# Predictions of a model fitted to DFT for real and hypothetical materials

According to ML-r²SCAN+rVV10, amorphous Ag2Te96S2 (remark: a learned potential made the glass) has a density ρ of 5.83 g/cm3.

At the ML-r²SCAN+rVV10 level, amorphous Sn49B20Ga18Se13 oxide (remark: a learned potential made the glass) shows a density ρ of 5.37 g/cm3.

According to ML-DFT (r2SCAN), amorphous Co42Nb21Si37 (remark: a learned potential made the glass) has a density ρ of 7.23 g/cm3.

At the ML-r²SCAN+rVV10 level, amorphous Ta41Sb26Se33 (remark: a learned potential made the glass) shows a density ρ of 9.32 g/cm3.